Approximate values: calculated results with some random noise added.

Turning to ruthenium diffusing interstitially in wurtzite OZn (P63mc, q=+3, unpaired electrons: 1) (remark: The search reached its limit of time before it had tried every likely hop, so a lower path is likelier than usual), the approximate DFT (r2SCAN) 3D migration energy barrier Em amounts to 1.03 eV.
The approximate DFT (r2SCAN) result for the 3D migration energy barrier Em of silver diffusing interstitially in tetragonal O3SrTi (I4/mcm, q=+2, unpaired electrons: 1) is about 1.80 eV.
According to approximate hybrid DFT (HSE06), the 3D migration energy barrier Em for lithium diffusing interstitially in diamond-cubic C (Fd-3m, q=+1) equals 1.9 eV.
Approximate hybrid DFT (HSE06) 3D migration energy barrier Em for O migration by the interstitial mechanism in SiGe (F-43m, ordered zinc-blende, charge 0) (remark: The final single points moved r2SCAN's barrier by -0.16 eV, so it depends on the k-points, or on which electronic state a run finds): about 2.05 eV.
